Estimates for ideal, clean interfaces

Task: estimate the ML-predicted r²SCAN+rVV10 result for CaGa2As2(10-14) covered by Nb(111) (remark: this method failed a lab check: work of separation).
Answer: W_sep 2.42 J m-2

Task: estimate the ML-predicted r²SCAN+rVV10 result for Fm-3m Al(111) on Pnma ZrPtGe(100).
Answer: W_sep 3.16 J m-2